A fitted model's guesses for possibly hypothetical materials (not calculations):

## Bi in R-3m, rhombohedral, Sc in dilute solid solution
ML-r²SCAN+rVV10 results
enthalpy of dissolution of the solute from its elemental form: -0.10 eV

## Zr in P63/mmc, dilute Ru solute
ML-DFT (r2SCAN) results
enthalpy of dissolution of the solute from its elemental form: 0.43 eV

## gamma-Ni, Al in dilute solid solution
ML-DFT (r2SCAN) results
enthalpy of dissolution of the solute from its elemental form: -1.50 eV

## Tc in Im-3m, cubic, Y in dilute solid solution
ML-DFT (r2SCAN) results
enthalpy of dissolution of the solute from its elemental form: 1.17 eV

## face-centered cubic Pd, W in dilute solid solution
ML-DFT (r2SCAN) results
enthalpy of dissolution of the solute from its elemental form: -0.84 eV

## Ta in Im-3m, cubic, Mg in dilute solid solution
ML-DFT (r2SCAN) results
enthalpy of dissolution of the solute from its elemental form: 1.17 eV

## Sb in R-3m, rhombohedral, In in dilute solid solution
ML-r²SCAN+rVV10 results
enthalpy of dissolution of the solute from its elemental form: 0.12 eV

## Nb in Im-3m, dilute Cu solute
ML-DFT (r2SCAN) results
enthalpy of dissolution of the solute from its elemental form: 0.46 eV

## bcc Pt, Sn in dilute solid solution
ML-DFT (r2SCAN) results
enthalpy of dissolution of the solute from its elemental form: -1.42 eV

## Cr in Im-3m, dilute Cu solute
ML-DFT (r2SCAN) results
enthalpy of dissolution of the solute from its elemental form: 0.90 eV